the Ni$_3$Si–diamond(111) interface was studied in ML-DFT (r2SCAN), where its specific interfacial energy equals 3.41 J m⁻².